Estimates for ideal, clean interfaces

{"formula": "P6/mmm La₁₀Si₈O₃ (101̄0) on top of P4/nmm indium bismuthide (102)", "xc": "ML-r2SCAN+rVV10", "ideal work of separation [J/m^2]": 1.7}
{"formula": "Fm3̄m hafnium carbide (100) on top of Pm3̄m ScRh₃ (110)", "xc": "ML-r2SCAN+rVV10", "ideal work of separation [J/m^2]": 3.2}
{"formula": "P4/mmm TiAl(001) on Fm-3m PbSe(111)", "xc": "ML-r2SCAN+rVV10", "remark": "this method failed a lab check: work of separation", "ideal work of separation [J/m^2]": 3.2}
{"formula": "Cmcm indium phosphate (011) on top of Pna2₁ zinc germanium nitride (010)", "xc": "ML-r2SCAN+rVV10", "ideal work of separation [J/m^2]": 1.3}
{"formula": "C2/m Ni₃Sn₄ (001) on top of P4/mmm CoPt (100)", "xc": "ML-r2SCAN+rVV10", "ideal work of separation [J/m^2]": 3.4}
{"formula": "P3̄m1 tantalum hemicarbide (101̄0) on top of P6₃/mmc cobalt (0001)", "xc": "ML-r2SCAN+rVV10", "ideal work of separation [J/m^2]": 5.2}
{"formula": "Pm-3m MgAg(111) on P4/mbm V3B2(110)", "xc": "ML-r2SCAN+rVV10", "ideal work of separation [J/m^2]": 2.9}
{"formula": "Pnnm chromium tetraboride (100) on top of Cmc2₁ Bi₂GeO₅ (100)", "xc": "ML-r2SCAN+rVV10", "remark": "this method failed a lab check: work of separation", "ideal work of separation [J/m^2]": 3.5}
{"formula": "Fddd titanium digermanide (010) on top of Im3̄m molybdenum (110)", "xc": "ML-r2SCAN+rVV10", "ideal work of separation [J/m^2]": 3.8}
{"formula": "Pm3̄m TbMg (100) on top of I4/mmm Sr₄As₂O (001)", "xc": "ML-r2SCAN+rVV10", "remark": "this method failed a lab check: work of separation", "ideal work of separation [J/m^2]": 1.1}
{"formula": "R3̄m LiRhO₂ (101̄4) on top of P6₃/mmc CaIn₂P₂ (0001)", "xc": "ML-r2SCAN+rVV10", "ideal work of separation [J/m^2]": 1.8}
{"formula": "Cmcm nickel monoboride (111) on top of P2₁/c neodymium diselenide (102̄)", "xc": "ML-r2SCAN+rVV10", "remark": "this method failed a lab check: work of separation", "ideal work of separation [J/m^2]": 1.3}